Estimates from a network trained on simulations:

amorphous Al54Fe46 oxide
functional: ML-r2SCAN+rVV10
remark: a learned potential made the glass
gravimetric density: 4.0 g/cm^3

melt-quenched amorphous As0.25Sb0.18Te0.12Se0.45
functional: ML-r2SCAN+rVV10
remark: a learned potential made the glass
gravimetric density: 5.0 g/cm^3

a-Fe0.72Ta0.18Ni0.1
functional: ML-DFT (r2SCAN)
remark: a learned potential made the glass
gravimetric density: 10.2 g/cm^3

melt-quenched amorphous SiMgOxNy (Si:Mg = 75:25, O:N = 84:16)
functional: ML-r2SCAN+rVV10
remark: a learned potential made the glass
gravimetric density: 2.6 g/cm^3

amorphous Ge42Si29Se21Te8
functional: ML-r2SCAN+rVV10
remark: a learned potential made the glass
gravimetric density: 4.4 g/cm^3

melt-quenched amorphous Te0.78Bi0.22O1.89
functional: ML-r2SCAN+rVV10
remark: a learned potential made the glass
gravimetric density: 6.3 g/cm^3

melt-quenched amorphous YZrHfOxNy (Y:Zr:Hf = 53:27:20, O:N = 20:80)
functional: ML-r2SCAN+rVV10
remark: a learned potential made the glass
gravimetric density: 6.2 g/cm^3

melt-quenched amorphous Zr0.71Pb0.19Lu0.1O1.76
functional: ML-r2SCAN+rVV10
remark: a learned potential made the glass
gravimetric density: 6.4 g/cm^3